Predictions of a model fitted to DFT for materials that may not exist (not simulated directly):

We ran an ML model of a dielectric-dependent hybrid + spin-orbit coupling on Ca0.5Pb0.5Sn0.75Ti0.25O3/KTa0.75Nb0.25O3 on La0.5Y0.5ScO3(001) (remark: this method failed a lab check) and found that its conduction-band offset (KTa0.75Nb0.25O3 minus Ca0.5Pb0.5Sn0.75Ti0.25O3) is -1.13 eV.

When Fm-3m lithium sulfide (110) covered by Fm-3m cesium tellurium bromide (100), fit 3 is calculated with ML-r2SCAN+rVV10 with HSE06 band edges, the valence-band offset (Cs2TeBr6 minus Li2S) is -0.42 eV.

We ran ML-HSE06 hybrid DFT on Au_In in Rh2O3(II)-type In2O3 (remark: further charges may be stable) and found that its (0/+1) charge transition level above the VBM is 1.09 eV.

We ran ML-r2SCAN+U+rVV10 on trigonal MnBiKCl6 (P-31c) and found that its hole effective mass is 17.4 m0.

When Ni2Pt3Zn2 (C2/m) is calculated with ML-r2SCAN meta-GGA, the E_form is -0.30 eV per atom.

When the zirconium ditelluride–single-layer platinum disulfide interface is calculated with ML-r2SCAN+rVV10 with HSE06 band edges (remark: this method failed a lab check), the n-type Schottky barrier height is 0.79 eV.

We ran ML-r2SCAN+U+rVV10 on monoclinic ZrNa2SeN3O3 (P2/c) and found that its shear elastic modulus is 20.8 GPa.

We ran ML-r2SCAN+rVV10 on the Immm RbO(011)/P63mc zinc oxide (10-10) interface (remark: this method failed a lab check) and found that its interfacial work of separation is 0.57 J/m2.